Compound & Functional & Remark & EWF [eV] \\
\hline
AlRh–ZrO$_2$ interface & ML-DFT (r2SCAN) & a learned potential made the glass; this method failed a lab check & 4.07 \\
crystalline CdMoC2 on amorphous ZrO2 & ML-DFT (r2SCAN) & a learned potential made the glass; this method failed a lab check & 3.97 \\
HfPb–HfO$_2$ interface & ML-DFT (r2SCAN) & a learned potential made the glass; this method failed a lab check & 3.62 \\
LaSi–ZrO$_2$ interface, with 4.5 O/nm² at the interface & ML-DFT (r2SCAN) & a learned potential made the glass; this method failed a lab check & 3.52 \\
HfBe on amorphous Al2O3 & ML-DFT (r2SCAN) & a learned potential made the glass; this method failed a lab check & 3.67 \\
crystalline CrNb–Al$_2$O$_3$ interface & ML-DFT (r2SCAN) & a learned potential made the glass; this method failed a lab check & 3.89 \\
BaPt–HfSiO$_4$ interface & ML-DFT (r2SCAN) & a learned potential made the glass; this method failed a lab check & 3.67 \\
IrRh–SiO$_2$ interface & ML-DFT (r2SCAN) & a learned potential made the glass; this method failed a lab check & 4.72 \\
Nb3Mg on amorphous Al2O3 & ML-DFT (r2SCAN) & a learned potential made the glass; this method failed a lab check & 3.47 \\
largely disordered Tc3Zr on amorphous HfSiO4 & ML-DFT (r2SCAN) & a learned potential made the glass; this method failed a lab check & 4.17 \\
AgCu–Al$_2$O$_3$ interface & ML-DFT (r2SCAN) & a learned potential made the glass; this method failed a lab check & 4.06 \\
largely disordered AlZr–SiO$_2$ interface & ML-DFT (r2SCAN) & a learned potential made the glass; this method failed a lab check & 3.71 \\
crystalline Ir3Hf on amorphous HfO2 with 4.5 O/nm² between them & ML-DFT (r2SCAN) & a learned potential made the glass; this method failed a lab check & 4.83 \\
crystalline RuTi–HfSiO$_4$ interface, with 7 O/nm² at the interface & ML-DFT (r2SCAN) & a learned potential made the glass; this method failed a lab check & 4.49 \\
VZr–HfSiO$_4$ interface & ML-DFT (r2SCAN) & a learned potential made the glass; this method failed a lab check & 3.91 \\
Ni3La on amorphous ZrO2 & ML-DFT (r2SCAN) & a learned potential made the glass; this method failed a lab check & 3.65 \\
crystalline NbTaC$_2$–HfSiO$_4$ interface, with 4.5 O/nm² at the interface & ML-DFT (r2SCAN) & a learned potential made the glass; this method failed a lab check & 4.21 \\
crystalline ZnMo–Al$_2$O$_3$ interface, with 2 O/nm² at the interface & ML-DFT (r2SCAN) & a learned potential made the glass; this method failed a lab check & 4.45 \\
largely disordered Ru$_3$Ca–SiO$_2$ interface & ML-DFT (r2SCAN) & a learned potential made the glass; this method failed a lab check & 3.26 \\
largely disordered Sr$_3$Ag–Al$_2$O$_3$ interface & ML-DFT (r2SCAN) & a learned potential made the glass; this method failed a lab check & 3.18 \\
largely disordered Hf$_3$Ca–HfO$_2$ interface & ML-DFT (r2SCAN) & a learned potential made the glass; this method failed a lab check & 3.39 \\
largely disordered TiTl–HfO$_2$ interface, with 7 O/nm² at the interface & ML-DFT (r2SCAN) & a learned potential made the glass; this method failed a lab check & 3.97 \\
crystalline Nb3Ti on amorphous Al2O3 with 4.5 O/nm² between them & ML-DFT (r2SCAN) & a learned potential made the glass; this method failed a lab check & 3.96 \\
Ti$_3$Cd–HfO$_2$ interface & ML-DFT (r2SCAN) & a learned potential made the glass; this method failed a lab check & 3.55 \\